Surrogate-model predictions

ML-estimated r²SCAN+rVV10 predicts that Hf<sub>2</sub>Si(001) [I4/mcm] on a LiGa(100) [Fd-3m] substrate has a work per unit area to separate the interface into two free surfaces of 2.89 J/m2.